{"formula": "chromium", "sg": "Im-3m, #229", "case": "Sn in dilute solid solution", "xc": "ML-r2SCAN", "enthalpy of dissolution of the solute from its elemental form [eV]": 1.06}